At the ML-DFT-PBEsol level, the (010) surface of Pa5SbSe4 (space group Immm) shows a surface energy γ of 0.89 J/m^2.

At the ML-DFT (r2SCAN) level, the (114) surface of SrCdBi2 (space group I4/mmm) shows a surface energy γ of 0.51 J/m^2.